Neural-network predictions for materials that may not exist.

compound, functional, remark, DC dielectric constant
"a-SiBAlON (25.2 at.% Si, 9.6 at.% B, 2.2 at.% Al, 52.2 at.% O and 10.7 at.% N)", ML-r2SCAN, a learned potential made the glass, 4.34
amorphous Al85Nb15 oxide, ML-r2SCAN, a learned potential made the glass, 10.7
amorphous Si84Al11P5 oxide, ML-r2SCAN, a learned potential made the glass, 4.00
"a-Se-As-S-Ge (24 at.% As, 20 at.% S and 18 at.% Ge, balance Se)", ML-r2SCAN, a learned potential made the glass, 8.8
"a-SiHfON (25.8 at.% Si, 10.5 at.% Hf, 45.9 at.% O and 17.8 at.% N)", ML-r2SCAN, a learned potential made the glass, 8.5
"a-HfNbON (20.2 at.% Hf, 13.5 at.% Nb, 51.1 at.% O and 15.3 at.% N)", ML-r2SCAN, a learned potential made the glass, 24.3
"a-Te-Si-In-Ge (20 at.% Si, 9 at.% In and 7 at.% Ge, balance Te)", ML-r2SCAN, a learned potential made the glass, 14.8
amorphous Te54Zr25Mg21 oxide, ML-r2SCAN, a learned potential made the glass, 17.0
a-(Si0.58Ge0.26Zr0.16)O2, ML-r2SCAN, a learned potential made the glass, 5.62
amorphous silicon aluminum zirconium oxide (Si0.36Al0.35Zr0.29O1.825), ML-r2SCAN, a learned potential made the glass, 9.4
amorphous Si60La22B18 oxide, ML-r2SCAN, a learned potential made the glass, 7.6
amorphous tellurium zinc germanium oxide (Te0.67Zn0.23Ge0.1O1.77), ML-r2SCAN, a learned potential made the glass, 17.4
amorphous In66H34 at 1.986 g/cm³, ML-r2SCAN, a learned potential made the glass, 19.7
amorphous germanium scandium silicon oxide (Ge0.45Sc0.41Si0.14O1.795), ML-r2SCAN, a learned potential made the glass, 10.7
a-Ge-La-Y-O (cation ratio Ge:La:Y = 94:4:2), ML-r2SCAN, a learned potential made the glass, 6.77
"a-S-As (28 at.% As, balance S)", ML-r2SCAN, a learned potential made the glass, 7.18